AuBaSi3Sr [Fmmm], (011) facet by ML-r2SCAN meta-GGA -> workfunction 2.54 eV
YZrAs [I4/mmm], (101) surface by ML-r2SCAN meta-GGA -> workfunction 3.30 eV
BaPb2Sn2Sr [P2/m], (001) facet by ML-r²SCAN+rVV10 -> workfunction 2.71 eV
HoN4Sc5 [C2/m], (401) facet by ML-r²SCAN+rVV10 -> workfunction 2.83 eV
BHo5Si3 [P6_3/mcm], (10-12) facet by ML-r2SCAN meta-GGA -> workfunction 3.29 eV
Au2O3Y [P-3m1], (0001) facet by ML-r²SCAN+rVV10 -> workfunction 6.05 eV
Hf3IrSSc8Te3 [Pnma], (211) facet by ML-r²SCAN+rVV10 -> workfunction 3.36 eV
Cu5RuZn6 [Immm], (001) facet by ML-r2SCAN meta-GGA -> workfunction 4.52 eV